Machine-learning estimates, not calculations

F-43m NiMnSb(100) on P4/nmm LaOCl(001)
functional: surrogate r2SCAN+rVV10
remark: this method failed a lab check: work of separation
interfacial work of separation: 0.77 J m-2